| crystal | symmetry | method | formation energy [eV per atom] |
|---|---|---|---|
| Cd3F12K4Na | Im-3m | ML-r2SCAN meta-GGA | -2.6 |
| CaThV2O8 | P-3m1 | ML-r2SCAN meta-GGA | -3.1 |
| C16F28O16S2Ta2 | P-1 | ML-r²SCAN+rVV10 | -1.7 |
| Br6NaNbRb2 | Fm-3m | ML-r²SCAN+U+rVV10 | -1.6 |
| PbSi2S5 | Pnma | ML-r²SCAN+rVV10 | -0.7 |
| H2Na2Ni3O10P2 | C2/m | ML-r²SCAN+U | -1.9 |
| BiF3 | I-43d | ML-HSE06+D3 | -2.4 |
| Al2Ba6Mg | Immm | ML-r2SCAN meta-GGA | -0.1 |
| Al5InS3Si | Cm | ML-r2SCAN meta-GGA | -0.5 |
| YThBiSbS2 | Pm | ML-r²SCAN+rVV10 | -1.6 |
| Al2Cd2In2Se7S | C2/c | ML-vdW-DF3-opt2 | -0.7 |
| In3NiSr6 | P21/m | ML-r2SCAN meta-GGA | -0.3 |
| Ba3CaH2S3 | Pnnm | ML-r2SCAN meta-GGA | -1.8 |
| AlN2SnTi2Y2 | R3m | ML-r2SCAN meta-GGA | -1.2 |
| PdPt2Sb | P4/mmm | ML-r2SCAN meta-GGA | -0.2 |
| Mo8O14Rb2S9Se2 | P-1 | ML-r2SCAN meta-GGA | -1.6 |